Surrogate-model predictions (not calculations):

crystal  method  remark  conduction band offset ΔE_c (positive if lower in In0.75Ga0.25As0.6875P0.3125) [eV]
In0.75Ga0.25As0.6875P0.3125/In0.6875Al0.3125As interface, pseudomorphic on Zn0.375Mg0.625Se(001)  ML-HSE06 + spin-orbit coupling  this method failed a lab check  0.2